ML estimates for known or invented materials.

With ML-r²SCAN, we obtain for a Nb3Cu electrode on a-SiO2 (remark: a learned potential made the glass; this method failed a lab check) an EWF of 4.00 eV. With ML-r²SCAN, we obtain for a neutral missing Cu atom (V_Cu) in Mg2Cu2Fe intermetallic [P4/mbm] (Cu-rich chemical potentials) a formation energy E_f of 0.68 eV. With ML-DD-RSH-CAM, we obtain for a substitutional Al impurity at the Ge site (Al_Ge) in ordered Ge0.125Si0.875 [P-43m] (remark: further charges may be stable) an acceptor level (0/1−) above Ev of 0.02 eV. With ML-r²SCAN, we obtain for the barium zinc carbide Ba2Zn2C [C2/m] a G of 10.2 GPa. With ML-r²SCAN, we obtain for NaPt2 intermetallic [Fd-3m] an electrical resistivity at 300 K of 16.1 uOhm cm. Calculations on the (010) facet of cesium scandium fluoride CsScF4 [Cmcm] with ML-r2SCAN+rVV10 yield an E_vac − E_VBM of 7.01 eV. Calculations on the H interstitial (H_i) in tantalum iridium germanide TaIrGe [F-43m] with an ML model of the study of a defect (r2SCAN, against HSE06's band edges) (remark: further charges may be stable) yield a defect formation energy for a midgap Fermi level, minimized over the allowed atomic chemical potentials of 1.61 eV. With ML-r²SCAN, we obtain for an Y2Ba2Te2Se3S2(12-31) slab [P32] a specific surface energy of 0.39 J m⁻². Calculations on Zr2Co2Zn intermetallic [P4/mbm] with ML-r²SCAN yield a G of 51 GPa. With ML-r2SCAN+rVV10, we obtain for SrCaTbBi3SO11 [P4/nmm] (remark: 4f levels left out) a predicted band gap of 1.51 eV. With ML-DD-r2SCANH, we obtain for the lithium scandium sulfide LiScS2 [R-3m] a predicted band gap of 2.99 eV. With ML-r²SCAN, we obtain for amorphous Si75Nb16In9 oxynitride with 44% N (remark: a learned potential made the glass) a DC dielectric constant of 9.3. Calculations on the lanthanum cerium fluoride LaCeF6 [Amm2] with ML-r2SCAN+U yield a G of 38.3 GPa. Calculations on the MgCu2/CdS(0001) interface with ML-r²SCAN yield a γ_int of -0.52 J m⁻². With ML-r²SCAN, we obtain for the (01-15) facet of thallium titanium sulfide TlTi4S8 [R-3m] a vacuum work function of 5.07 eV. With ML-r²SCAN, we obtain for the (11-20) facet of barium platinum oxide Ba4PtO6 [R-3c] (from the bulk band edges) an E_vac − E_VBM of 2.82 eV.